A fitted model's guesses for real and hypothetical materials (not simulated directly):

We ran ML-r2SCAN meta-GGA on Rb9BaZnAg3F16 (space group P1) (remark: without LO-TO splitting) and found that its maximum zone-center phonon frequency (no LO-TO splitting) is 393 1/cm.
We ran ML-r2SCAN+rVV10 on orthorhombic Sr$_2$SnS$_4$ (010) covered by tetragonal ZnSiAs$_2$ (110) (remark: this method failed a lab check) and found that its W$_{sep}$ is 0.64 J/m^2.
When Na$_3$Ga$_3$At$_4$Cl$_8$(100) surface (space group P2$_1$3) is calculated with ML-r2SCAN+rVV10, the E$_{surf}$ is 0.18 J/m^2.
When MoAsTe2 (space group P63/mmc) is calculated with ML-r2SCAN+rVV10, the formation enthalpy is -0.16 eV per atom.
We ran ML-r2SCAN meta-GGA on Y$_2$Zr$_6$O$_{15}$ (space group Amm2) and found that its hole effective mass is 2.33 m_0.
When MgNiFe₂Cr₈S₁₆ (space group R3m, No. 160) is calculated with ML-r2SCAN meta-GGA, the hole effective mass is 5.4 m_0.
We ran ML-r2SCAN+U on LaBO$_4$(311) surface (space group Cmmm) (from the bulk band edges) and found that its VBM depth below vacuum is 6.08 eV.
We ran ML-r2SCAN+rVV10 on glassy Ag–Te–S (5 at.% Ag, 62 at.% Te and 33 at.% S) (remark: a learned potential made the glass) and found that its modulus of elasticity is 20.1 GPa.
We ran ML-r2SCAN+rVV10 on glassy TaSiSrHfO$_x$ (Ta:Si:Sr:Hf = 45:32:14:9) (remark: a learned potential made the glass) and found that its E$_{form}$ is -3.13 eV per atom.
We ran ML-HSE06 + SOC on In0.25Ga0.75As0.375P0.625/AlP on AlAs0.4375P0.5625(001) (remark: this method failed a lab check) and found that its ΔE$_c$ (second layer relative to the first layer) is -0.51 eV.
When Y9Fe6AsO24 (space group R3) is calculated with ML-r2SCAN+rVV10, the electron band mass is 7.0 m_0.
When C2/c Y2GeO5(20-1) on Pm-3m SrTiO3(110) is calculated with ML-r2SCAN+rVV10 with HSE06 band edges, the ΔE$_v$ (film relative to the substrate) is -0.41 eV.